Surrogate-model predictions (not simulated directly)

compound & symmetry & functional & ħω_p (max) [eV] \\
\hline
Si$_{2}$AsSn$_{4}$ & C2/m, No. 12 & ML-r2SCAN+rVV10 & 5.1 \\
Ba$_{6}$Ca$_{3}$Al$_{8}$B$_{4}$O$_{12}$ & Immm, No. 71 & ML-r2SCAN+rVV10 & 2.8 \\
Ag$_{3}$PdZn$_{8}$ & R3m, No. 160 & ML-r2SCAN & 6.0 \\
Ba2PdAu3V4 & P-4m2 & ML-r2SCAN+rVV10 & 2.4 \\
Zr$_{6}$RhGa & R$\bar{3}$, No. 148 & ML-r2SCAN & 3.2 \\
Nb$_{2}$RuMg & Pmmm, No. 47 & ML-r2SCAN & 5.5 \\
SrRhInSn & R3m & ML-r2SCAN & 5.2 \\
Ba$_{6}$Sr$_{2}$Au & Fmm2, No. 42 & ML-r2SCAN & 1.6 \\
Fe$_{2}$Co$_{4}$Zn$_{3}$ & P$\bar{3}$m1, No. 164 & ML-r2SCAN & 6.2 \\
LaMgAl$_{5}$ & P4/mmm, No. 123 & ML-r2SCAN & 5.8 \\
Pd$_{5}$Ag$_{2}$Au$_{5}$ & C2/m, No. 12 & ML-r2SCAN & 5.8 \\
MgNi$_{2}$Pd$_{8}$ & P$\bar{1}$, No. 2 & ML-r2SCAN & 4.2 \\
SrMgAl$_{3}$ & I$\bar{4}$m2, No. 119 & ML-r2SCAN & 4.6 \\
Eu$_{2}$Zn$_{3}$In & Cm, No. 8 & ML-r2SCAN & 3.0 \\
Sc$_{3}$LaAl$_{3}$Si$_{2}$ & P$\bar{6}$2m, No. 189 & ML-r2SCAN & 2.8 \\
Fe$_{5}$GaAl$_{2}$ & I4/mmm, No. 139 & ML-r2SCAN & 5.0 \\